Na4PoO5 (space group P-1)
functional: ML-r2SCAN, without spin-orbit coupling, over all directions
me*: 0.55 m0

SrMn(PO4)2 (space group P212121)
functional: ML-r2SCAN+U
me*: 13.4 m0